(H3O)UVO6 (P21/c) was studied in ML-r²SCAN+rVV10, where its CBM effective mass equals 12.4 m₀.
Ba2Gd2O5 (P4mm) was studied in ML-DFT (r2SCAN), where its E_f equals -3.24 eV atom⁻¹.
Within ML-hybrid DFT (HSE06), TeCr4B10 (R-3) is found to have a predicted band-gap energy of 0.00 eV.
Within ML-DFT (r2SCAN), LiLu3NbMo4O15 (No. 51) (remark: without LO-TO splitting) is found to have a highest phonon wavenumber at q = 0 (without LO–TO splitting) of 790 cm-1.
Within ML-DFT (r2SCAN), BaPtO2 (No. 63) is found to have a CBM effective mass of 1.13 m₀.
Within ML-DFT (r2SCAN), non-crystalline CoNbN (atomic ratio Co:Nb:N = 51:26:23) (remark: a learned potential made the glass; the modulus is about 15% above a fully relaxed glass's) is found to have an elastic modulus of 171 GPa.
FrTlCaO3 (No. 15) (temperature: 300) was studied in ML-DFT (r2SCAN), where its Tr(κL)/3 of the isotopically pure material at 300 K (BTE, r2SCAN functional) equals 2.32 W/mK.
Within ML-HSE06 + SOC, CdS/In0.625Al0.3125Ga0.0625As on In0.1875Al0.8125P(001) (remark: this method failed a lab check) is found to have a conduction-band edge of In0.625Al0.3125Ga0.0625As above that of CdS of 0.45 eV.
SrBrF5 (No. 2) was studied in ML-PBE0, where its optical dielectric constant equals 2.16.
VTe2Br2 (2L) was studied in ML-r²SCAN+rVV10 (remark: this method failed a lab check), where its energy per unit area required to separate the layers equals 0.240 J/m².
the neodymium monoselenide (100) (Fm-3m)/vanadium nitride (100) (Fm-3m) interface was studied in ML-r²SCAN+rVV10 (remark: this method failed a lab check), where its work per unit area to separate the interface into two free surfaces equals 1.21 J/m².
Within ML-r²SCAN with hybrid band edges, amorphous ErTaO4 on GaN (remark: a learned potential made the glass; this method failed a lab check; 4f levels left out) is found to have a conduction band offset (ErTaO4 minus GaN) of 1.60 eV.